Machine-learning estimates for possibly hypothetical materials:

an ML model of a learned potential run on amorphous La44Al40Sb16 oxide finished: mass density = 4.84 g/cc
an ML model of a learned potential run on non-crystalline Si0.54Y0.36La0.1O0.96N0.54 finished: mass density = 4.19 g/cc
an ML model of a learned potential run on amorphous As59La41 oxide finished: mass density = 4.84 g/cc
an ML model of a learned potential run on non-crystalline As39Se61 finished: mass density = 4.23 g/cc